ML-r2SCAN with HSE06 band edges predicts that interstitial Li in SrTiN2 in P4/nmm (remark: further charges may be stable) has a (+1/0) defect level above the top of the valence band of 1.98 eV.

ML-r2SCAN+rVV10 with HSE06 band edges predicts that a phosphorus dopant on an oxygen site (PO) in laurionite-type barium hydroxide iodide (remark: further charges may be stable) has a (+1/0) defect level above the top of the valence band of 2.41 eV.

ML-HSE06 predicts that Sn on Ga's site in Ga2O3 in C2/m (remark: further charges may be stable) has a (+1/0) defect level above the top of the valence band of 4.20 eV.

ML-HSE06 predicts that a vacant aluminum site (VAl) in rhombohedral Al4 As3 Cd1 P1 Se1 in R3m (remark: further charges may be stable) has a (+1/0) defect level above the top of the valence band of 0.70 eV.

ML-r2SCAN with HSE06 band edges predicts that La on Y's site in SrY2Si3O10 in P-1 (remark: further charges may be stable) has a (+1/0) defect level above the top of the valence band of 1.01 eV.

ML-HSE06 gives antisite chlorine on the nitrogen sublattice (ClN) in orthorhombic Cl12 K3 Li21 N4 in Fmm2 (remark: further charges may be stable) a (+1/0) defect level above the top of the valence band of 2.93 eV.

ML-DD-RSH-CAM predicts that a europium dopant on a platinum site (EuPt) in orthorhombic Pt3 Se8 Ta2 in Pbam (remark: further charges may be stable) has a (+1/0) defect level above the top of the valence band of 0.73 eV.

ML-HSE06 predicts that W on Mg's site in MgWO4 in C2/m (remark: further charges may be stable) has a (+1/0) defect level above the top of the valence band of 4.56 eV.

ML-r2SCAN+rVV10 with HSE06 band edges gives the gold self-interstitial (Au_{i}) in cubic Au3 Bi4 Y3 in I-43d (remark: further charges may be stable) a (+1/0) defect level above the top of the valence band of 0.76 eV.

ML-HSE06 gives the oxygen self-interstitial (O_{i}) in orthorhombic O4 Se1 Si1 in Cmcm (remark: further charges may be stable) a (+1/0) defect level above the top of the valence band of 0.95 eV.

ML-r2SCAN with HSE06 band edges gives a vacant rubidium site (VRb) in monoclinic Fe1 Rb1 Se2 in C2/c (remark: further charges may be stable) a (+1/0) defect level above the top of the valence band of 0.18 eV.

ML-HSE06 predicts that the sulfur self-interstitial (S_{i}) in monoclinic Ag1 S4 Sr2 Y1 in P2/m (remark: further charges may be stable) has a (+1/0) defect level above the top of the valence band of 0.12 eV.

ML-r2SCAN with HSE06 band edges predicts that antisite barium on the mercury sublattice (BaHg) in orthorhombic Ba1 Hg2 S7 Si2 in Cmcm (remark: further charges may be stable) has a (+1/0) defect level above the top of the valence band of 0.34 eV.

ML-r2SCAN with HSE06 band edges predicts that a vacant hydrogen site (VH) in tetragonal Ba2 H1 S3 Y1 in P4/nmm (remark: further charges may be stable) has a (+1/0) defect level above the top of the valence band of 2.41 eV.

ML-HSE06 predicts that the oxygen self-interstitial (O_{i}) in triclinic strontium pyroarsenate in P-1 (remark: further charges may be stable) has a (+1/0) defect level above the top of the valence band of 1.52 eV.

ML-r2SCAN with HSE06 band edges predicts that C on O's site in Ba3Zr2O7 in I4/mmm (remark: further charges may be stable) has a (+1/0) defect level above the top of the valence band of 2.72 eV.

ML-HSE06 gives Ce on Ge's site in Zn2GeSe4 in Pnma (remark: further charges may be stable) a (+1/0) defect level above the top of the valence band of 0.13 eV.

ML-DD-RSH-CAM gives a vacant nitrogen site (VN) in tetragonal Ge2 Hf1 N4 in P4122 (remark: further charges may be stable) a (+1/0) defect level above the top of the valence band of 2.26 eV.

ML-HSE06 predicts that a vanadium dopant on a bismuth site in trigonal Ba1 Bi4 Mg5 in P-3m1 (remark: further charges may be stable) has a (+1/0) defect level above the top of the valence band of 0.01 eV.

ML-HSE06 predicts that La on Cd's site in CdInPSe in R3m (remark: further charges may be stable) has a (+1/0) defect level above the top of the valence band of 1.37 eV.

ML-HSE06 predicts that a vacant sulfur site (VS) in monoclinic Ca6 S5 Te1 in C2/m (remark: further charges may be stable) has a (+1/0) defect level above the top of the valence band of 2.31 eV.

ML-HSE06 predicts that an aluminum dopant on a beryllium site (AlBe) in tetragonal Be1 C1 N2 in I-42d (remark: further charges may be stable) has a (+1/0) defect level above the top of the valence band of 3.86 eV.

ML-HSE06 predicts that an oxygen dopant on an arsenic site (OAs) in orthorhombic As1 Mg1 P1 Sn1 in I212121 (remark: further charges may be stable) has a (+1/0) defect level above the top of the valence band of 0.61 eV.

ML-HSE06 predicts that a vacant oxygen site (VO) in monoclinic C4H6O2N2 in P21/c (remark: further charges may be stable) has a (+1/0) defect level above the top of the valence band of 1.31 eV.